Estimates for ideal, clean interfaces

- cubic SrTiO₃(110)/orthorhombic Sb₂S₃(100): ML-r²SCAN+rVV10 ideal work of separation 0.54 J m-2